# Values estimated by a neural network for possibly hypothetical materials (not simulated directly)

Formula, Space group, Case, Theory, Remark, Result
amorphous C96H4 at 3.050 g/cm³, -, -, ML-r2SCAN+rVV10, a learned potential made the glass, energy of formation from the elements 0.57 eV per atom
ZrO2 (11-1) [P21/c]/MgTa2O6 (100) [P42/mnm], -, -, ML-r2SCAN+rVV10 with HSE06 band edges, -, valence band lineup (ZrO2 measured from MgTa2O6) 0.20 eV
NiPuCl6, P-31c, -, ML-r2SCAN+U+rVV10, -, shear modulus 11.7 GPa
PrPdIn, Ama2, -, ML-r2SCAN+rVV10, 4f levels left out, predicted band gap 0.00 eV
Sc(NH3)3Br3, P-1, -, ML-DFT-HSE06, -, predicted band gap 5.00 eV
BaSnRuO5, P-1, -, ML-DFT-r2SCAN, -, static relative permittivity 15.8
AgInTeS, Cc, point defect Ni_In, ML-DFT-HSE06, further charges may be stable, donor level (+/0) above Ev 0.01 eV
MnAl2Tl6SCl12, C2/c, -, ML-r2SCAN+rVV10 and HSE06, -, static relative permittivity 13.2
InP0.6875Sb0.3125/Al0.5Ga0.5Sb on GaSb(001), -, -, ML-HSE06 + spin-orbit coupling, this method failed a lab check, conduction band lineup (Al0.5Ga0.5Sb measured from InP0.6875Sb0.3125) 0.93 eV
NiGa3, Pnma, "neutral point defect Va_Ga, Ga-rich", ML-DFT-r2SCAN, -, energy of formation 0.48 eV
C2H4LiNaO5, P-1, -, ML-r2SCAN+rVV10, -, shear modulus 12.3 GPa
CaTi2O5, Pbam, point defect H_i, ML-DFT-HSE06, further charges may be stable, acceptor level (0/-) above Ev 4.09 eV
Nb2Se3 contact on diamond (110), -, -, ML-r2SCAN with HSE06 band edges, this method failed a lab check, n-SBH 3.79 eV
potassium metatitanate(001) surface, Cmce, -, ML-DFT-r2SCAN, -, surface energy per unit area 0.48 J/m^2
NpAgSe2(101) surface, P2/m, -, ML-RPBE, -, ΔE_ads(OH) at the RPBE level 0.02 eV
Y4BiAs2S, Pnma, -, ML-r2SCAN+rVV10, -, plasma energy 2.99 eV